Estimated by a model fitted to DFT

4H-SiC, Cu interstitial immediately neighbouring one Au atom in place of a host C atom
functional: ML-predicted HSE06
remark: shallow levels aren't counted
E(+1/0) − E_VBM: 1.06 eV

zinc-blende ZnS [F-43m], Na on Zn's site next to Sn on Zn's site
functional: estimated HSE06
remark: shallow levels aren't counted
energy of the +1/-1 transition above the valence band top: 2.34 eV

baddeleyite-type HfO2, single Co interstitial and Sc occupying one Hf site side by side
functional: ML-estimated HSE06
fixed-charge binding energy for Sc_Hf(-1) + Co_i(+2) → Sc_Hf–Co_i(+1): 0.8 eV

β-Ga2O3, Lu at a site normally held by Ga and Sr occupying one Ga site side by side
functional: surrogate HSE06
defect-pair binding energy for Lu_Ga(0) + Sr_Ga(0) → Lu_Ga–Sr_Ga(0): 0.1 eV

wurtzite AlN, Re_Al substitution next to a vacant N site
functional: surrogate HSE06
pair binding energy (Re_Al(0) + v_N(0) → Re_Al–v_N(0)): 2.41 eV

α-Al2O3 [R-3c], complex of Sc on the Al site and interstitial Li
functional: ML-HSE06
equilibrium binding energy at the conduction band's bottom: 1.3 eV

wurtzite ZnO, one Al atom in place of a host Zn atom next to one C atom in place of a host O atom
functional: ML-HSE06
remark: shallow levels aren't counted
transition level above valence band (+1/0): 1.19 eV

wurtzite GaN, Ag_Ga-P_N pair
functional: ML-predicted HSE06
remark: shallow levels aren't counted
ε(0/-1) above the valence band maximum: 1.3 eV

diamond cubic Si [Fd-3m], Ge_Si-Pd_Si complex
functional: ML-HSE06
remark: shallow levels aren't counted
energy of the +2/+1 transition above the valence band top: 0.02 eV

SiGe, ordered as zinc blende (the real alloy is random), Zn substituting for Ge paired with substitutional Zr on the Si sublattice
functional: ML-HSE06
complex binding energy, Zn_Ge(-2) + Zr_Si(0) + h⁺ → Zn_Ge–Zr_Si(-1): 0.43 eV

sphalerite ZnSe, empty Se lattice site adjacent to a single Mn interstitial
functional: estimated HSE06
remark: shallow levels aren't counted
+1/0 charge-state transition energy above the VBM: 1.73 eV

c-In2O3, S atom occupying an O site beside C replacing an O atom
functional: ML-predicted HSE06
binding energy of the neutral pair: 0.86 eV

β-Si3N4 [P63/m], complex of an Al atom occupying a Si site and a K atom at an interstitial site
functional: estimated HSE06
energy lowering upon pairing, Al_Si(0) + K_i(+1) → Al_Si–K_i(+1): 0.28 eV

diamond, Ba on the C site paired with a C vacancy, q = -2
functional: ML-HSE06
kinetic barrier to long-range diffusion: 9 eV

zinc-blende InP [F-43m], single As atom replacing P immediately neighbouring the Na-on-In substitution
functional: estimated HSE06
fixed-charge binding energy for As_P(0) + Na_In(0) → As_P–Na_In(0): 0.47 eV

α-quartz SiO2 [P3221], Se in place of one O atom next to a missing Si atom
functional: surrogate HSE06
remark: shallow levels aren't counted
thermodynamic +2/0 level above the valence band: 2.72 eV

Hf0.5Zr0.5O2 in hafnia's polar orthorhombic form, with Hf and Zr in alternate (001) planes, nearest-neighbor pair of a Ti atom occupying a Zr site and Ga on the Hf site
functional: ML-HSE06
remark: shallow levels aren't counted
+2/+1 ionization level above the VBM: 0.4 eV

bixbyite Y2O3, As on Y's site next to W on Y's site
functional: ML-estimated HSE06
complex binding energy for total charge +3: 0.65 eV

2H-MoS2 [P63/mmc], F_i defect adjacent to As occupying one Mo site
functional: ML-predicted HSE06
remark: shallow levels aren't counted
-1/-2 ionization level above the VBM: 0.73 eV

GeO2 [P42/mnm], Br in interstitial configuration, q = -1, rutile
functional: ML-r2SCAN
activation energy for migration: 0.46 eV

m-ZrO2, indium on the zirconium site next to a tantalum atom occupying a zirconium site
functional: ML-predicted HSE06
binding energy (positive if they attract) (In_Zr(-1) + Ta_Zr(+1) → In_Zr–Ta_Zr(0)): 0.28 eV

MgO [Fm-3m], Bi in interstitial configuration in the +3 charge state, rock-salt
functional: estimated HSE06
migration barrier: 2.18 eV

rhombohedral YOF, Br_i, q = -1
functional: estimated HSE06
migration energy: 1.23 eV

hafnon, HfSiO4, 1NN complex of S occupying one O site with the Ta_Si substitutional defect
functional: ML-HSE06
remark: shallow levels aren't counted
transition level above valence band (0/-1): 5.61 eV

zinc-blende GaAs [F-43m], Ga in place of one As atom beside Ca in place of one Ga atom
functional: ML-predicted HSE06
remark: shallow levels aren't counted
ε(-1/-2) measured down from the conduction band edge: 0.27 eV

fcc Rh, Lu_Rh bound to a nearest-neighbour Rh vacancy
functional: ML-estimated r2SCAN
kinetic barrier to long-range diffusion: 2.1 eV

rhombohedral LiTaO3, Sr interstitial [+2]
functional: ML-r2SCAN
rate-limiting migration barrier: 2.05 eV

rutile SnO2, interstitial Na atom adjacent to the Al_Sn substitutional defect
functional: ML-estimated HSE06
binding energy (positive if they attract) (Al_Sn(-1) + Na_i(+1) → Al_Sn–Na_i(0)): 0.72 eV